# Predictions of a model fitted to DFT (not calculations)

Crystal & Symmetry & Functional & Formation energy [eV atom⁻¹] \\
\hline
Tl3TaTe2S2 & Fmm2 & ML-r2SCAN+rVV10 & -0.58 \\